| Crystal | Method | Schottky barrier to the conduction band [eV] |
|---|---|---|
| iridium(111) coating on hafnium germanate (112) | ML-r2SCAN+rVV10 with HSE06 band edges | 3.15 |
| ruthenium(0001) coating on Ca-terminated calcium zirconate (010) | ML-r2SCAN+rVV10 with HSE06 band edges | 2.07 |
| iridium(111) coating on K-terminated potassium magnesium fluoride (001) | ML-r2SCAN+rVV10 with HSE06 band edges | 6.16 |
| CuZn(110) coating on lead fluoride (110) | ML-r2SCAN+rVV10 with HSE06 band edges | 2.33 |
| scandium(0001) coating on strontium orthotitanate (001) | ML-r2SCAN+rVV10 with HSE06 band edges | -0.28 |
| rhenium(0001) coating on lanthanum oxide (0001) | ML-r2SCAN+rVV10 with HSE06 band edges | 1.87 |
| silver(111) coating on bismuth oxide (−101) | ML-r2SCAN+rVV10 with HSE06 band edges | 1.54 |
| Pt3Sn(111) coating on Ca-terminated calcium titanate (010) | ML-r2SCAN+rVV10 with HSE06 band edges | 1.45 |
| copper(001) coating on potassium magnesium fluoride (110) | ML-r2SCAN+rVV10 with HSE06 band edges | 3.31 |
| Fe(110) on CaF2(110) (fluorite structure) | ML-r2SCAN+rVV10 with HSE06 band edges | 3.70 |
| molybdenum(110) coating on zinc blende-type silicon carbide (110) | ML-r2SCAN+rVV10 with HSE06 band edges | 0.55 |
| rhodium(111) coating on tantalum(V) nitride (110) | ML-r2SCAN+rVV10 with HSE06 band edges | 0.74 |
| Ca(001) on SrO(001) (rock salt structure) | ML-r2SCAN+rVV10 with HSE06 band edges | 0.63 |
| tungsten(110) coating on magnesium tungstate (−111) | ML-r2SCAN+rVV10 with HSE06 band edges | 0.84 |
| copper(111) coating on lithium niobate (11−20) | ML-r2SCAN+rVV10 with HSE06 band edges | 0.84 |
| CuAu(101) coating on lanthanum oxyorthosilicate (100) | ML-r2SCAN+rVV10 with HSE06 band edges | 3.19 |
| Ta(110) on Sc2O3(110) (bixbyite structure) | ML-r2SCAN+rVV10 with HSE06 band edges | 1.51 |
| titanium(0001) coating on tetragonal zirconia-type zirconia(101) | ML-r2SCAN+rVV10 with HSE06 band edges | 1.14 |
| gold(111) coating on thorium dioxide (110) | ML-r2SCAN+rVV10 with HSE06 band edges | 4.31 |
| thallium(0001) coating on tin dioxide (100) | ML-r2SCAN+rVV10 with HSE06 band edges | -0.70 |
| osmium(0001) coating on 4H-type silicon carbide (11−20) | ML-r2SCAN+rVV10 with HSE06 band edges | 1.68 |
| rhodium(001) coating on potassium chloride (110) | ML-r2SCAN+rVV10 with HSE06 band edges | 2.57 |
| Pt3Sn(111) coating on lanthanum scandate (100) | ML-r2SCAN+rVV10 with HSE06 band edges | 3.02 |
| Ga(010) on LaScO3(100) (orthorhombic perovskite structure) | ML-r2SCAN+rVV10 with HSE06 band edges | 2.13 |